Surrogate-model predictions

Fm-3m Al(110) on Cmcm HfSi2(010) was studied in surrogate r2SCAN+rVV10, where its work per unit area to separate the interface into two free surfaces equals 2.52 J/m^2.
Within surrogate r2SCAN+rVV10, Os (0001) [P63/mmc] on ZrPtGe (001) [Pnma] is found to have a work per unit area to separate the interface into two free surfaces of 4.01 J/m^2.
Zn (10-10) [P63/mmc] on Nb3B4 (001) [Immm] was studied in surrogate r2SCAN+rVV10, where its work per unit area to separate the interface into two free surfaces equals 3.34 J/m^2.
ZrTe (10-10) [P-6m2] on Ag2BaS2 (0001) [P-3m1] was studied in surrogate r2SCAN+rVV10 (remark: this method failed a lab check: work of separation), where its work per unit area to separate the interface into two free surfaces equals 0.59 J/m^2.
Within surrogate r2SCAN+rVV10, P42/nmc Nb4O5(201) on P2/c ZnWO4(110) (remark: this method failed a lab check: work of separation) is found to have a work per unit area to separate the interface into two free surfaces of 1.79 J/m^2.
Within surrogate r2SCAN+rVV10, VH2 (110) [Fm-3m] on ZnGeAs2 (101) [I-42d] (remark: this method failed a lab check: work of separation) is found to have a work per unit area to separate the interface into two free surfaces of 1.16 J/m^2.
Within surrogate r2SCAN+rVV10, ZrH2 (101) [I4/mmm] on AuSn4 (010) [Ccce] is found to have a work per unit area to separate the interface into two free surfaces of 1.37 J/m^2.
Within surrogate r2SCAN+rVV10, Pr (0001) [P63/mmc] on RuSi (100) [P213] (remark: this method failed a lab check: work of separation) is found to have a work per unit area to separate the interface into two free surfaces of 3.51 J/m^2.
Within surrogate r2SCAN+rVV10, TaAs (001) [I41md] on NiMnSb (111) [F-43m] is found to have a work per unit area to separate the interface into two free surfaces of 3.09 J/m^2.
Within surrogate r2SCAN+rVV10, Ru (10-11) [P63/mmc] on CoSn2 (100) [I4/mcm] is found to have a work per unit area to separate the interface into two free surfaces of 2.82 J/m^2.
Within surrogate r2SCAN+rVV10, Mo (100) [Im-3m] on TaON (100) [P21/c] (remark: this method failed a lab check: work of separation) is found to have a work per unit area to separate the interface into two free surfaces of 2.55 J/m^2.
Sn (110) [I41/amd] on VH2 (111) [Fm-3m] was studied in surrogate r2SCAN+rVV10, where its work per unit area to separate the interface into two free surfaces equals 1.18 J/m^2.